ML-r²SCAN+U gives Pd2As5O16 in P2/c a shear modulus of 74 GPa. ML-r2SCAN predicts that Y$_2$FePd$_9$ in No. 123 has an enthalpy of formation of -0.62 eV/atom. ML-HSE06 predicts that KAgBe$_2$F$_6$ in No. 15 has a high-frequency dielectric constant of 2.03. ML-r²SCAN+rVV10 with HSE06 band edges predicts that tetragonal MnO$_2$ (100)/hexagonal WSe$_2$ (0001) has a VBM of MnO$_2$ relative to WSe$_2$ of -1.54 eV. ML-r2SCAN gives BaSrSb$_2$O$_6$ in No. 4 (remark: without LO-TO splitting) a highest Γ-point phonon frequency of 683 cm⁻¹. ML-r2SCAN gives a V$_2$Mn$_3$Ge(01$\bar{1}$1) slab in No. 164 an electron work function of 3.83 eV. ML-r²SCAN+rVV10 predicts that melt-quenched amorphous GeSbTeSe (atomic ratio Ge:Sb:Te:Se = 31:16:29:24) (remark: a learned potential made the glass) has a material density of 5.33 g/cm³. ML-HSE06 on a learned potential's paths gives O vacancy hopping in LiH$_9$C$_5$O$_2$ in No. 11 (ion charge: -2, path: the easiest) a migration barrier of 1.05 eV. ML-r2SCAN gives melt-quenched amorphous Si–Al–Sr–O (18.4 at.% Si, 15.8 at.% Al, 2.6 at.% Sr and 63.2 at.% O) (remark: a learned potential made the glass) an E$_{form}$ of -3.04 eV/atom. ML-r2SCAN gives a Zr$_2$S(30$\bar{3}$1) slab in No. 189 a specific surface energy of 1.47 J m-2. ML-r²SCAN with hybrid band edges predicts that Si covered by amorphous P$_{0.7}$Al$_{0.3}$O$_{2.2}$ (remark: a learned potential made the glass; this method failed a lab check) has a conduction band offset (CBO, P$_{0.7}$Al$_{0.3}$O$_{2.2}$ relative to Si) of 3.53 eV. ML-r²SCAN+rVV10 predicts that Be2SSe in P3m1 has a mean κ$_{lat}$ at 300 K with no phonon–isotope scattering (r2SCAN phonon BTE) of 94 W m⁻¹ K⁻¹. ML-r²SCAN+rVV10 gives melt-quenched amorphous PdC (atomic ratio Pd:C = 58:42, ρ = 2.099 g/cm³) (remark: a learned potential made the glass) an E$_{form}$ of 0.31 eV/atom. ML-r²SCAN+rVV10 predicts that melt-quenched amorphous Ge–B–O–N (21.7 at.% Ge, 19.3 at.% B, 32.5 at.% O and 26.6 at.% N) (remark: a learned potential made the glass) has a material density of 3.36 g/cm³. ML-r2SCAN gives a K$_6$Rb$_4$Te$_2$Rh$_5$Se$_3$(10$\bar{1}$3) slab in No. 156 a r²SCAN adsorption energy of H$_2$O of -0.74 eV. ML-r²SCAN+rVV10 predicts that CsGdCaS$_3$ in No. 85 has a predicted E$_g$ of 2.58 eV. ML-r2SCAN gives CePu$_2$S$_6$ in No. 71 an ω$_p$ of 0.85 eV. ML-r2SCAN predicts that CrRhTe$_4$ in No. 10 has a mean linear CTE at 300 K of 12.1 ppm/°C. ML-r2SCAN gives Pb$_2$HgS$_3$ in No. 11 an electronic part of the relative permittivity at the r²SCAN level of 10.3. ML-HSE06 predicts that LaHSe in No. 187 has a predicted E$_g$ of 2.68 eV. ML-HSE06 predicts that Ra$_2$CePtO$_6$ in No. 58 has a predicted E$_g$ of 2.98 eV. ML-r²SCAN+U and HSE06 predicts that Mn2ScSbO6 in R3 has a high-frequency dielectric constant of 4.02. ML-r²SCAN with HSE06 band edges gives N on O's site in CuNb3O8 in P21/c (in the growth that favours it most) (remark: further charges may be stable) a midgap formation energy of 2.89 eV. ML-r2SCAN predicts that AuCrW$_2$O$_8$ in No. 13 has a shear modulus of 46.3 GPa. ML-r2SCAN predicts that a Fe$_3$Ag$_4$Ge$_4$(1 0 7) slab in No. 71 has an electron work function of 4.48 eV. ML-DD-RSH-CAM predicts that N on the S site (NS) in AgCd$_2$InS$_4$ in No. 121 (remark: further charges may be stable) has a (-/0) defect level above the top of the valence band of 1.12 eV. ML-r²SCAN+rVV10 predicts that LaCuBr$_4$ in No. 15 has a bulk modulus B of 23.9 GPa. ML-DD-RSH-CAM gives a native Cu interstitial (Cu$_\text{i}$) in YCuO$_2$ in No. 194 (remark: further charges may be stable) a (0/+) defect level above the top of the valence band of 3.53 eV. ML-r2SCAN predicts that Mn$_7$InBi$_2$ in No. 139 has an enthalpy of formation of 0.03 eV/atom. ML-r²SCAN with HSE06 band edges predicts that Li on the Sr site (LiSr) in SrMgPF in No. 129 (remark: further charges may be stable) has a (-/0) defect level above the top of the valence band of 0.27 eV. ML-r²SCAN+rVV10 gives melt-quenched amorphous GeTeS (atomic ratio Ge:Te:S = 9:87:4) (remark: a learned potential made the glass) a modulus of elasticity of 19.0 GPa. ML-r2SCAN gives Y$_4$ScAl$_2$BiTe$_{12}$ in No. 146 a shear modulus of 14.1 GPa.